Estimates, from a fitted model

ML-estimated Youngs modulus [GPa]:
LaDy2NbO7: 190
KGe2N3: 210
Pd0.8Mn0.2: 150
GeVPd13: 160
Sc0.8703Lu0.0757Ni3.934H8: 140
Mo2CuB2: 390
Mg0.5Ba0.5TiGeO5: 150
W0.26Fe0.74 (P63/mmc): 300
BrN: 11
PrNbV4SiO8: 210
Li3Ga3Si5C2: 120
Gd2CaAl2O7: 260
Nb0.5Mn2.5: 200
TiIrAs: 190
Ti0.36Ta0.4085V0.0215Co0.21C: 400
Rh2Ta: 260
Ti2AlCa0.33N0.67: 210
Ce4PdGa: 49
V0.96Cr0.04C: 450
DyAuN2: 140
Ce6V3S14: 90
Ti0.8Ta0.2C: 490
HfS0.76Se1.24: 61
RbDyY4S8: 71
MnAlPt2: 160
TiNbC2: 502
Ti0.7Zr0.3B2: 554
Sr(KO)2: 62
C3Hf2NNi2: 300
B2Pd: 220
Ir2GeN: 260
Ta0.1V0.9C: 460